# Values estimated by a neural network for known or invented materials (not calculations)

With ML-r2SCAN, we obtain for LaSc₂Al₃In₂N₈ in P2₁ (at 300 K) an isotopically pure lattice thermal conductivity of 13.6 W/m-K.

With ML-r2SCAN+U+rVV10, we obtain for RbSn₃Cl₉ in P-3 (at 300 K) an isotopically pure lattice thermal conductivity of 0.35 W/m-K.

Calculations on SrCu₂ThS₄ in C2/m (temperature: 300) with ML-r2SCAN yield a κL (avg., isotopically pure, 300 K, r2SCAN-BTE) of 1.77 W/m-K.

Calculations on Ba3Sb2O8 in R-3m (at 300 K) with ML-r2SCAN yield an isotopically pure lattice thermal conductivity of 0.93 W/m-K.